{"compound": "NaLa2TaO6", "space_group": "Pa-3, no. 205", "system": "(100) face", "method": "ML-r2SCAN meta-GGA", "ionization energy [eV]": 4.79}
{"compound": "Ba2TaAlGa4S12", "space_group": "R-3m, no. 166", "method": "ML-r2SCAN meta-GGA", "hole effective mass [m0]": 1.38}
{"compound": "LaPtSb2", "space_group": "P4/nmm", "method": "ML-r2SCAN meta-GGA", "estimated bandgap [eV]": 0.00}
{"compound": "InH2PO3", "space_group": "P2_1/c, no. 14", "method": "ML-r2SCAN meta-GGA", "hole effective mass [m0]": 3.4}
{"compound": "amorphous Ni92Te8 oxide", "method": "ML-r2SCAN+rVV10", "remark": "a learned potential made the glass", "Young's modulus E [GPa]": 96}
{"compound": "La3In on 4H-SiC(000-1)", "method": "ML-r2SCAN with HSE06 band edges", "remark": "this method failed a lab check", "φ_Bn [eV]": 2.13}
{"compound": "a-As48Ge14Sb28Se10", "method": "ML-r2SCAN+D3", "remark": "a learned potential made the glass", "estimated energy gap excluding band tails [eV]": 1.15}
{"compound": "Ba5PbSe6", "space_group": "C2/m", "method": "ML-HSE06 hybrid DFT", "estimated bandgap [eV]": 3.04}
{"compound": "WP2 on O-terminated diamond(001)", "method": "ML-r2SCAN meta-GGA", "interface energy [J/m²]": -0.79}
{"compound": "CaCl2(010) (Pnnm) grown on In(001) (I4/mmm)", "method": "ML-r2SCAN+rVV10", "remark": "this method failed a lab check", "ideal work of separation (W_sep) [J/m²]": 0.32}
{"compound": "WB(001) (I4_1/amd) grown on Pd(111) (Fm-3m)", "method": "ML-r2SCAN+rVV10", "remark": "this method failed a lab check", "ideal work of separation (W_sep) [J/m²]": 4.48}
{"compound": "Rb2Ba3Cu2Sb2S10", "space_group": "C2/m, no. 12", "system": "(20-1) face", "method": "ML-r2SCAN+rVV10", "ionization energy [eV]": 3.91}
{"compound": "Ta5ZrZn2", "space_group": "Pmm2, no. 25", "system": "neutral zinc monovacancy, Zn-rich", "method": "ML-r2SCAN meta-GGA", "E_f [eV]": 2.51}
{"compound": "Na2O(111) (Fm-3m)/InGaN2(010) (Pmc2_1) [wurtzite (10-10)] interface", "method": "ML-r2SCAN+rVV10 with HSE06 band edges", "E_v(Na2O) - E_v(InGaN2) [eV]": -0.95}
{"compound": "Si0.25Ge0.6875Sn0.0625/Si0.28125Ge0.71875, strained to Si0.75Ge0.25 (110)", "method": "ML-HSE06 + spin-orbit coupling", "remark": "this method failed a lab check", "E_v(Si0.25Ge0.6875Sn0.0625) - E_v(Si0.28125Ge0.71875) [eV]": 0.20}
{"compound": "Sc3ReS6", "space_group": "R-3, no. 148", "system": "neutral sulfur monovacancy, S-rich", "method": "ML-r2SCAN meta-GGA", "E_f [eV]": 3.11}
{"compound": "silver gallate", "space_group": "R-3m, no. 166", "system": "chlorine on the oxygen site", "method": "ML-r2SCAN with HSE06 band edges", "remark": "further charges may be stable", "(0/-) defect level above the top of the valence band [eV]": 2.38}
{"compound": "ordered Ga0.6Al0.4N", "space_group": "P6_3mc, no. 186", "system": "nitrogen monovacancy", "method": "ML-DD-RSH-CAM", "remark": "further charges may be stable", "(+/0) defect level above the top of the valence band [eV]": 3.84}
{"compound": "La2CuGaSe5", "space_group": "Cmc2_1, no. 36", "system": "zirconium on the lanthanum site", "method": "ML-HSE06 hybrid DFT", "remark": "further charges may be stable", "(+/0) defect level above the top of the valence band [eV]": 1.28}
{"compound": "Ba3Nb2O8", "space_group": "R-3m, no. 166", "system": "(02-21) face, from the bulk band edges", "method": "ML-HSE06 hybrid DFT", "ionization energy [eV]": 7.06}
{"compound": "Sb4As6Se15", "space_group": "P2, no. 3", "system": "iodine on the selenium site", "method": "ML-DD-RSH-CAM", "remark": "further charges may be stable", "(+/0) defect level above the top of the valence band [eV]": 1.24}
{"compound": "VSe2–single-layer TiS3 interface", "method": "ML-r2SCAN+rVV10 with HSE06 band edges", "remark": "this method failed a lab check", "φ_Bn [eV]": 0.55}
{"compound": "KNa(OH)2", "space_group": "I4/mcm", "method": "ML-r2SCAN meta-GGA", "remark": "without LO-TO splitting", "highest phonon wavenumber at q = 0 (without LO–TO splitting) [cm⁻¹]": 3538}
{"compound": "Ca2MnAlO5", "space_group": "Ima2", "system": "Al and Mn on each other's sites, charge: 0", "method": "ML-r2SCAN+U", "swap energy ΔE_swap for two nearby atoms [eV]": 1.01}